Surrogate-model predictions for known or invented materials (not calculations)

When Ca$_{4}$Co$_{3}$Ga$_{16}$ intermetallic [P4/mmm] is calculated with ML-r²SCAN, the average sound speed v$_{avg}$ is 3.2 km/s. When Mn$_{3}$NiSi$_{2}$ (manganese nickel silicide) [Pnma] is calculated with ML-r²SCAN, the average sound speed v$_{avg}$ is 4.0 km/s. When YbRuGe$_{2}$ (ytterbium ruthenium germanide) [Cmcm] is calculated with ML-r²SCAN, the average sound speed v$_{avg}$ is 2.2 km/s. When Sr3Hf2ZrZn6O15 [I-42m] is calculated with ML-r²SCAN, the average sound speed v$_{avg}$ is 3.2 km/s. When Ca$_{3}$RuInP$_{4}$ (calcium ruthenium indium phosphide) [P2$_{1}$2$_{1}$2] is calculated with ML-r²SCAN, the average sound speed v$_{avg}$ is 3.4 km/s. We ran ML-r²SCAN on Cu$_{7}$Zn intermetallic [Fm$\bar{3}$m] and found that its average sound speed v$_{avg}$ is 2.7 km/s. We ran ML-r²SCAN on NaTl$_{2}$Zn$_{2}$AgHg$_{2}$Se$_{8}$ [I$\bar{4}$2m] and found that its average sound speed v$_{avg}$ is 1.6 km/s. We ran ML-r²SCAN+rVV10 on CdRbSP2 [P2_12_12_1] and found that its average sound speed v$_{avg}$ is 2.2 km/s. We ran ML-r²SCAN on VRh$_{2}$Ir intermetallic [Cm] and found that its average sound speed v$_{avg}$ is 3.8 km/s. We ran ML-r²SCAN on La$_{5}$AgAl$_{4}$ intermetallic [P4/mmm] and found that its average sound speed v$_{avg}$ is 2.4 km/s. We ran ML-r²SCAN on Mg$_{6}$Ni$_{16}$Ge$_{7}$ (magnesium nickel germanide) [Fm$\bar{3}$m] and found that its average sound speed v$_{avg}$ is 3.4 km/s. When RaTi$_{6}$O$_{13}$ (radium titanium oxide) [P$\bar{1}$] is calculated with ML-r²SCAN, the average sound speed v$_{avg}$ is 3.9 km/s. When VMgRuPt [Pmmm] is calculated with ML-r²SCAN, the average sound speed v$_{avg}$ is 3.2 km/s. We ran ML-r²SCAN on CaSc2Ni10P3Au5 [P4/mmm] and found that its average sound speed v$_{avg}$ is 2.5 km/s. We ran ML-r²SCAN on Lu$_{4}$Be$_{4}$SiO$_{12}$ [P2$_{1}$/m] and found that its average sound speed v$_{avg}$ is 4.0 km/s. We ran ML-r²SCAN on SiTa$_{2}$Ga$_{3}$ [P4/mmm] and found that its average sound speed v$_{avg}$ is 2.9 km/s.